Surrogate-model predictions

Calculations on orthorhombic ZrGe (110)/trigonal CaZn2As2 (10-11) with ML-estimated r²SCAN+rVV10 (remark: this method failed a lab check: work of separation) yield an ideal work of separation of 1 J m-2.
With ML-estimated r²SCAN+rVV10, we obtain for R-3m Ba3Nb2O8(01-12) on Fm-3m LiBr(100) an ideal work of separation of 0.59 J m-2.